Estimates for ideal, clean interfaces

{"compound": "Cr₅B₃ (101)/V (110) junction", "method": "ML-estimated r²SCAN+rVV10", "work of separation (WoS) [J/m^2]": 5.92}
{"compound": "Fe2P-structured Pd₂Si (112̄1) covered by Zn (0001)", "method": "ML-estimated r²SCAN+rVV10", "remark": "this method has passed no lab check, and failed one on pairs that react", "interfacial cleavage energy [J/m^2]": 1.97}